Every entry in this file is a machine-learned estimate of what the listed functional would return, not a calculated or measured result. Some random noise has been added.

If you need the Eb (isolated defects minus complex) for neutral defects for the ruthenium–oxygen complex (Ru(Ge)–O(i)) in zinc blende Si0.5Ge0.5 (chemically ordered alloy), surrogate HSE gives 0.4 eV.
If you need the Eb for neutral pair from neutral constituents (> 0 is attractive) for the (Hf_{Ge} + Niᵢ) complex in zinc-blende Si₀.₅Ge₀.₅ (ordered mixed crystal), surrogate HSE gives 0.69 eV.
The surrogate HSE number for the sequential binding energy (energy with which the preformed neutral cluster holds one further neutral interstitial) of diamond cubic Si (Fd-3m, No. 227) containing the Al_i defect attached to a vacant site bordered by four Te in substitutional positions is 0.10 eV.
Our surrogate HSE estimate of the interstitial trapping energy for one Nb atom in an interstitial position added to a dopant-vacancy complex of composition ZnV in Si-I (remark: all defects neutral) is about 2.48 eV.
In the surrogate HSE description of the vacancy–palladium complex (V_Si–Pdᵢ) in zinc-blende GeSi (atomically ordered alloy), the binding energy (neutral defects, isolated defects minus complex) is about 2.8 eV.
Property: interstitial binding energy (relative to the existing neutral cluster and a distant neutral interstitial, positive if bound); system: Si-I containing the Fe interstitial attached to a complex of one vacancy and four Be on adjoining lattice sites; surrogate HSE value: 2.2 eV.
When a chlorine interstitial defect paired with a substitutional zirconium dopant (Cl_i–Zr_Ge) in diamond-cubic germanium is treated with surrogate HSE, the binding energy (neutral defects, energy cost of separating the pair) is 2.1 eV.
Entry for a single Bi2Al2V defect in Si: surrogate HSE full dissociation energy (cost of separating the cluster into a vacancy and individual dopants, all neutral) = 6.0 eV.
Q: What is the surrogate HSE total complex binding energy (summed formation energies of the neutral constituents minus that of the neutral cluster) for a complex of one vacancy and two C and two B on adjoining lattice sites in Ge? A: 0.73 eV.
For Ag on Si's site next to Cr on Si's site in diamond cubic Si (Fd-3m), we find the surrogate HSE pairing energy for neutral pair from neutral constituents (positive if bound) to be 0.5 eV.
The value we adopt for the surrogate HSE interstitial trapping energy (energy before capture minus energy after, neutral charge states throughout) of a single Nb interstitial bound to a cluster of two Te substituted next to a vacancy in diamond cubic Si (Fd-3m) is about 1.87 eV.
Result for a single Co interstitial bound to the vacancy-dopant cluster As2V in diamond cubic Si (Fd-3m), surrogate HSE level, interstitial detachment energy (cost of moving the added interstitial far from the cluster, all species neutral): 3.3 eV.
If you need the capture energy (drop in energy on adding one neutral interstitial to the neutral cluster) for the dopant-decorated vacancy NV in elemental silicon with an interstitial C atom attached, surrogate HSE gives about 4.7 eV.
Using surrogate HSE, we find that the overall binding energy for a vacancy with one Bi and three S on neighbouring lattice sites in silicon-I (remark: all defects neutral) is 9.5 eV.
Surrogate HSE predicts the interstitial detachment energy (cost of moving the added interstitial far from the cluster, all species neutral) for an interstitial Ti atom attached to a vacant site bordered by one B in substitutional positions in Si to be 3.6 eV.
For reference, the surrogate HSE E_bind (neutral pair from neutral constituents, isolated defects minus complex) for Ba on Si's site next to Ga on Si's site in diamond cubic Si (Fd-3m) is 0.8 eV.
